Rough figures, taken from calculations and perturbed at random

{"formula": "SnO2", "sg": "P42/mnm", "case": "Hf migration by the vacancy mechanism, rutile, on Sn's site, paired with a vacancy of Sn, charge -4", "xc": "approximate r2SCAN meta-GGA", "remark": "r2SCAN's barrier changed by -0.36 eV from the smaller supercell to the larger, so it may not be converged in the cell's size", "Em along [0 0 1] [eV]": 3.77}